Crystal, Symmetry, Case, Theory, Remark, Result
cubic LaN(100)/trigonal La2O3(0001), -, -, ML-r2SCAN+rVV10 with HSE06 band edges, -, valence offset (film less substrate) 2.4 eV
Na2Zn2O3, "P2_1/c, no. 14", -, ML-r²SCAN, -, mean electron effective mass 0.3 m_e
amorphous Al2O3-doped HfO2 (14.9 mol% Al2O3), -, -, ML-r2SCAN+rVV10, a learned potential made the glass, Young's modulus 155 GPa
Zn5CdS6, "C2/m, no. 12", "(100) surface plane, from the bulk band edges", ML-r²SCAN, -, ionization energy 5.8 eV
Hf5InSb3, "P6_3/mcm, no. 193", (10-10) surface plane, ML-r²SCAN, -, surface energy 1.1 J/m2
Ca solute in Al at 400 K, -, -, ML-r²SCAN, -, free energy of segregation to grain boundaries -1.1 eV
SiO2 covered by Ba3Zr, -, -, ML-r²SCAN, a learned potential made the glass; this method failed a lab check, effective work function 2.8 eV
LiPtH, "P4/mmm, no. 123", -, ML-r2SCAN+rVV10, -, shear modulus 50 GPa